Rough figures, taken from calculations and perturbed at random

ferroelectric orthorhombic HfO<sub>2</sub>, (Si<sub>Hf</sub>–Al<sub>Hf</sub>) defect complex | approximate DFT-HSE06 (remark: the host may rearrange around Al_Hf–Si_Hf(+1); the host may rearrange around Al_Hf–Si_Hf(+2)) | transition level below conduction band (+2/+1): 5.23 eV